# A fitted model's guesses for materials that may not exist

Compound; Method; Remark; Formation energy [eV/atom]
amorphous Ta-Zr-O (cation ratio Ta:Zr = 63:37); ML-r2SCAN+rVV10; a learned potential made the glass; -3.25
amorphous Bi-Zr-Ti-O (cation ratio Bi:Zr:Ti = 55:33:12); ML-r2SCAN+rVV10; a learned potential made the glass; -2.42
amorphous Ge-Te-As (36 at.% Te and 23 at.% As, balance Ge); ML-r2SCAN+rVV10; a learned potential made the glass; 0.09
amorphous Hf-Al-In-O (cation ratio Hf:Al:In = 44:38:18); ML-r2SCAN+rVV10; a learned potential made the glass; -3.22
amorphous S8Ge20Se72; ML-r2SCAN+rVV10; a learned potential made the glass; -0.11
amorphous Hf23.5Si15O30.8N30.8; ML-r2SCAN+rVV10; a learned potential made the glass; -2.39
amorphous Si-Bi-O (cation ratio Si:Bi = 57:43); ML-r2SCAN+rVV10; a learned potential made the glass; -2.33
amorphous Si14.3Al13.9Hf9Y3.7O32N27.2; ML-r2SCAN+rVV10; a learned potential made the glass; -2.37
Ni-B-Ta glass (18 at.% B and 14 at.% Ta, balance Ni); ML-r2SCAN; a learned potential made the glass; -0.17
amorphous Fe60B24Si16; ML-r2SCAN; a learned potential made the glass; -0.05
amorphous Bi-Ba-O (cation ratio Bi:Ba = 61:39); ML-r2SCAN+rVV10; a learned potential made the glass; -1.86
amorphous Ge40In14S46; ML-r2SCAN+rVV10; a learned potential made the glass; -0.24
amorphous B15W13.5Al7.1O45.7N18.7; ML-r2SCAN+rVV10; a learned potential made the glass; -1.99
amorphous Si0.709C0.218N0.073:H (45 at.% H, mass density 2.464 g cm⁻³); ML-r2SCAN+rVV10; a learned potential made the glass; 0.10
amorphous Ir67Ge23Al10 oxide; ML-r2SCAN+rVV10; a learned potential made the glass; -1.61
amorphous Hf48Ge29Sn23 oxide; ML-r2SCAN+rVV10; a learned potential made the glass; -2.65
amorphous Zr49Ti30Bi21 oxide; ML-r2SCAN+rVV10; a learned potential made the glass; -3.15
amorphous Ti-Pb-O (cation ratio Ti:Pb = 68:32); ML-r2SCAN+rVV10; a learned potential made the glass; -2.85
amorphous C-Si-O (41 at.% Si and 5 at.% O, balance C, mass density 2.287 g cm⁻³); ML-r2SCAN+rVV10; a learned potential made the glass; 0.22
amorphous Co69Zr25Mo6; ML-r2SCAN; a learned potential made the glass; -0.01
amorphous Se-Ge-Sn-Sb (16 at.% Ge, 7 at.% Sn and 6 at.% Sb, balance Se); ML-r2SCAN+rVV10; a learned potential made the glass; -0.17
amorphous Ni47Co37Ta16; ML-r2SCAN; a learned potential made the glass; 0.00
amorphous Ba15N44H41 at 2.530 g/cm³; ML-r2SCAN+rVV10; a learned potential made the glass; -0.64
amorphous La-Sc-Hf-O (cation ratio La:Sc:Hf = 46:45:9); ML-r2SCAN+rVV10; a learned potential made the glass; -3.76
amorphous Ge-As-Se-Sb (33 at.% As, 17 at.% Se and 14 at.% Sb, balance Ge); ML-r2SCAN+rVV10; a learned potential made the glass; 0.05
amorphous B-Ni-Ti (40 at.% Ni and 12 at.% Ti, balance B); ML-r2SCAN; a learned potential made the glass; -0.27
Fe-B-Ti glass (30 at.% B and 4 at.% Ti, balance Fe); ML-r2SCAN; a learned potential made the glass; -0.05
amorphous Si-S (49 at.% S, balance Si); ML-r2SCAN+rVV10; a learned potential made the glass; -0.39
amorphous Al30La15.5O27.3N27.3; ML-r2SCAN+rVV10; a learned potential made the glass; -2.38
amorphous Si-W (5 at.% W, balance Si); ML-r2SCAN+rVV10; a learned potential made the glass; 0.27
amorphous Si30.7Al9.2O30.1N30.1; ML-r2SCAN+rVV10; a learned potential made the glass; -1.98
amorphous Nb96Al4 oxide; ML-r2SCAN+rVV10; a learned potential made the glass; -2.85